Al0.8Ga0.2O1.5/single-layer MoTe2 stack | ML-r2SCAN with hybrid band edges (remark: a learned potential made the glass; this method failed a lab check) | electron tunneling barrier 0.94 eV
Ac1 In1 O3 [R3c] | ML-r²SCAN | electron effective mass m* 0.34 m_0
TiSi2 on GaSb(001) | ML-r²SCAN | interfacial energy 1.26 J m⁻²
Y0.5Bi0.5Sc0.5In0.5O3/KTa0.5Nb0.5O3 (substrate: KNb0.5Sb0.5O3(001)) | an ML model of a dielectric-dependent hybrid + spin-orbit coupling (remark: this method failed a lab check) | conduction band offset (second layer relative to the first layer) -1.80 eV
TaN(10-10) [P-6m2] grown on La2Zr2O7(110) [Fd-3m] | ML-r2SCAN+rVV10 (remark: this method failed a lab check) | work of separation W_sep 1.02 J m⁻²
Ni6 S2 Si1 [Fm-3m] | ML-r²SCAN | formation enthalpy -0.36 eV per atom
Ba1 Ir6 Tb2 [P-3m1], neutral missing iridium atom (VIr), Ir-rich | ML-r²SCAN | defect formation energy 0.86 eV
Se1 Sn2 Te2 [C2/m] | ML-r²SCAN | predicted energy gap 0.00 eV
La3 Pt7 Zn2 [Cmmm] | ML-r²SCAN | predicted energy gap 0.00 eV
Co2 F3 N1 O12 Y6 [R-3] | ML-r2SCAN+U+rVV10 | bulk elastic modulus 144 GPa
Mg1 Se6 Si3 [R3] | ML-r²SCAN | high-frequency dielectric constant ε_∞ (r2SCAN) 6.59
Y2O3 [Pnma], Ca on Y's site, in the growth that favours it most | ML-r2SCAN with HSE06 band edges (remark: further charges may be stable) | E_form (E_F at midgap) 0.40 eV